Lu-Ni-Ga compound LuNi₂Ga₃ (I4/mmm, no. 139) | ML-r2SCAN meta-GGA | bulk modulus B0: 123 GPa